{"formula": "Dy(CN2)F", "sg": "#63", "xc": "ML-r²SCAN+rVV10", "speed of sound (longitudinal) [km/s]": 5.53}
{"formula": "SrLaCuN2", "sg": "#63", "xc": "ML-r²SCAN", "speed of sound (longitudinal) [km/s]": 5.05}
{"formula": "La6SnSe4", "sg": "#63", "xc": "ML-r²SCAN+rVV10", "speed of sound (longitudinal) [km/s]": 4.04}
{"formula": "Zr4NbCo8Ag3Ge2", "sg": "#216", "xc": "ML-r²SCAN", "speed of sound (longitudinal) [km/s]": 5.25}
{"formula": "BaTm2NiTe5", "sg": "#71", "xc": "ML-r²SCAN+U", "speed of sound (longitudinal) [km/s]": 3.32}
{"formula": "TaRe2N", "sg": "Cmcm", "xc": "ML-r²SCAN", "speed of sound (longitudinal) [km/s]": 5.67}
{"formula": "CsGaUO2(VO4)2", "sg": "#2", "xc": "ML-r²SCAN", "speed of sound (longitudinal) [km/s]": 3.34}
{"formula": "Sr8Mn14Si7Ni2Pt", "sg": "#160", "xc": "ML-r²SCAN", "speed of sound (longitudinal) [km/s]": 4.48}
{"formula": "TiRuRh2", "sg": "#123", "xc": "ML-r²SCAN", "speed of sound (longitudinal) [km/s]": 6.37}
{"formula": "Y24Sb8IrRh3", "sg": "#12", "xc": "ML-r²SCAN+rVV10", "speed of sound (longitudinal) [km/s]": 4.29}
{"formula": "Hf2Mg4Te7S", "sg": "P4122", "xc": "ML-r²SCAN", "speed of sound (longitudinal) [km/s]": 3.60}
{"formula": "SrIn10Fe2Ge12", "sg": "#47", "xc": "ML-r²SCAN", "speed of sound (longitudinal) [km/s]": 3.97}